Surrogate-model predictions

| Formula | Theory | Remark | W_sep [J m⁻²] |
|---|---|---|---|
| film of Ni5Ge3(110) (C2) on YSi2(10-11) (P6/mmm) | surrogate r²SCAN+rVV10 | - | 2.6 |
| P4/mmm NbIr(100) on Pm-3m PbTiO3(110) | surrogate r²SCAN+rVV10 | this method failed a lab check: work of separation | 3.3 |